Predictions of a model fitted to DFT for possibly hypothetical materials (not calculations)

We ran ML-r2SCAN+rVV10 shifted to the HSE06 gap on SbO2H5Cl6 (C2/c) and found that its Abbe number is 20.
When SrGa12S19 (P6_3/mmc) is calculated with ML-r2SCAN shifted to the HSE06 gap, the Abbe number is 14.